Compound	Space group	System	Method	Surface energy γ [J m⁻²]
Ag11 Sr1 Zn1	C2/m	(20-1) face	ML-r²SCAN	0.9
Ba1 I8 Na6	Fm-3m	(100) face	ML-r2SCAN+rVV10	0.2
Al2 Ga3 Sc1	P-3m1	(01-12) face	ML-r²SCAN	0.9
C2 Ti3 V1	Imma	(010) face	ML-r²SCAN	2.4
FeZn2Ga	I4/mmm	(001) surface	ML-r²SCAN	1.3
Lu3 Nb4 Os6 Ru2 Y1	Pmm2	(110) face	ML-r2SCAN+rVV10	2.7
Cu1 Ni2 Y6	P-62m	(11-20) face	ML-PBEsol	1.1
Ce3AuSn	Pnma	(013) surface	ML-r2SCAN+rVV10	1.1